{"compound": "Sr2Ti7O16", "space_group": "R-3", "system": "interstitial Ti", "method": "ML-HSE", "remark": "further charges may be stable", "transition level above valence band (+1/0) [eV]": 3.9}